# Output of a DFT surrogate (not first-principles results)

Calculations on monoclinic MoCa2O4 (P2_1/c, monoclinic) with ML-r²SCAN+U and HSE06 yield an electronic contribution to the dielectric constant of 4.53.

With ML-r²SCAN, we obtain for tetragonal HfYPSe6 (P4_2nm, tetragonal) an electronic contribution to the dielectric constant of 7.59.

With ML-HSE, we obtain for cubic CdLi2Ge (F-43m, cubic) an electronic contribution to the dielectric constant of 22.5.

With ML-HSE, we obtain for triclinic SrH2 (P1, triclinic) an electronic contribution to the dielectric constant of 3.66.

With ML-r²SCAN, we obtain for rhombohedral Si2CO2 (R3m, rhombohedral) an electronic contribution to the dielectric constant from r2SCAN of 3.57.

Calculations on cubic Cd3MgSe4 (P-43m, cubic) with ML-r²SCAN yield an electronic contribution to the dielectric constant of 5.73.

Calculations on Cs3K3P4Br18 (P1) with ML-HSE yield an electronic contribution to the dielectric constant of 3.42.

With ML-HSE, we obtain for rhombohedral ErOCl (R-3m, rhombohedral) an electronic contribution to the dielectric constant of 3.36.

Calculations on orthorhombic PbSrBa2Te4 (Pmma, orthorhombic) with ML-HSE yield an electronic contribution to the dielectric constant of 7.02.

Calculations on TmNbCu16O12 (Pc) with ML-r²SCAN and HSE06 yield an electronic contribution to the dielectric constant of 5.91.

Calculations on orthorhombic Sn2SrTe3 (Immm, orthorhombic) with ML-HSE yield an electronic contribution to the dielectric constant of 17.9.

With ML-r²SCAN+U and HSE06, we obtain for orthorhombic In2MnTeO8 (Cmmm, orthorhombic) an electronic contribution to the dielectric constant of 4.84.

With ML-r²SCAN+U and HSE06, we obtain for monoclinic FeNa3O3 (C2/m, monoclinic) an electronic contribution to the dielectric constant of 2.93.

Calculations on hexagonal IrBa3N (P6_3/mmc, hexagonal) with ML-HSE yield an electronic contribution to the dielectric constant of 9.6.

Calculations on Na2InAlSn4 (P-1) with ML-r²SCAN yield an electronic contribution to the dielectric constant of 20.2.

With ML-HSE, we obtain for scheelite VPrO4 an electronic contribution to the dielectric constant of 4.21.

Calculations on Pr2Si2O7 (Fd-3m) with ML-r²SCAN yield an electronic contribution to the dielectric constant from r2SCAN of 4.16.

With ML-r²SCAN, we obtain for tetragonal Be5TeS4 (I-4, tetragonal) an electronic contribution to the dielectric constant from r2SCAN of 5.38.

With ML-r²SCAN+U and HSE06, we obtain for orthorhombic Cr2Na5F10 (Pmn2_1, orthorhombic) an electronic contribution to the dielectric constant of 1.99.

With ML-r²SCANh, we obtain for orthorhombic WMnO4 (Pna2_1, orthorhombic) an electronic contribution to the dielectric constant of 5.22.

Calculations on GaSnO3 (P-31m) with ML-r²SCAN yield an electronic contribution to the dielectric constant from r2SCAN of 3.98.

Calculations on trigonal Bi2In3Al3Se12 (P3_121, trigonal) with ML-r²SCAN and r²SCAN+rVV10 yield an electronic contribution to the dielectric constant of 7.18.

With ML-r²SCAN, we obtain for tetragonal NbLuO4 (I4/mmm, tetragonal) an electronic contribution to the dielectric constant of 4.40.

Calculations on monoclinic Bi8TiSrTeF12 (C2/c, monoclinic) with ML-HSE yield an electronic contribution to the dielectric constant of 6.91.

Calculations on monoclinic Zn5Li2K2As4P6 (P2/c, monoclinic) with ML-r²SCAN and r²SCAN+rVV10 yield an electronic contribution to the dielectric constant of 9.0.

With ML-HSE, we obtain for tetragonal Ca5TeS4 (I4/m, tetragonal) an electronic contribution to the dielectric constant of 4.80.

With ML-r²SCAN, we obtain for rhombohedral Cu6Cd3SiGe2Se9S3 (R3m, rhombohedral) an electronic contribution to the dielectric constant of 9.5.

With ML-HSEsol, we obtain for tetragonal CdK2GeSe4 (I-42m, tetragonal) an electronic contribution to the dielectric constant of 5.05.

With ML-HSE06, on the structure from r²SCAN+rVV10, we obtain for triclinic Zr2Se3S3 (P-1, triclinic) a HSE06 electronic dielectric constant of 7.52.

With ML-r²SCAN, we obtain for monoclinic ZrGe2F8 (C2/m, monoclinic) an electronic contribution to the dielectric constant of 2.65.

With ML-HSE, we obtain for tetragonal AsBiO4 (I4_1/amd, tetragonal) an electronic contribution to the dielectric constant of 4.17.

With ML-HSE, we obtain for monoclinic VSrF7 (P2_1/m, monoclinic) an electronic contribution to the dielectric constant of 2.60.